the Si<sub>1−x</sub>Ge<sub>x</sub> (x = 0.125)/Si<sub>1−x</sub>Ge<sub>x</sub> (x = 0.25) heterojunction on Si<sub>0.875</sub>Sn<sub>0.125</sub>(001) was studied in ML-HSE06+SOC (remark: this method failed a lab check), where its valence band step from Si<sub>0.75</sub>Ge<sub>0.25</sub> to Si<sub>0.875</sub>Ge<sub>0.125</sub> equals -0.1 eV.
the In<sub>x</sub>Ga<sub>1−x</sub>Sb (x = 0.1875)/In<sub>0.0625</sub>Ga<sub>0.9375</sub>As<sub>0.3125</sub>Sb<sub>0.6875</sub> heterojunction on InAs(001) was studied in ML-HSE06+SOC (remark: this method failed a lab check), where its valence band step from In<sub>0.0625</sub>Ga<sub>0.9375</sub>As<sub>0.3125</sub>Sb<sub>0.6875</sub> to In<sub>0.1875</sub>Ga<sub>0.8125</sub>Sb equals 0.2 eV.